According to ML-r2SCAN+rVV10, tetragonal Bi5ScMg3Ba2 (space group P4/mmm, No. 123) has an imaginary part of the interband dielectric function at 5 eV of 6.84.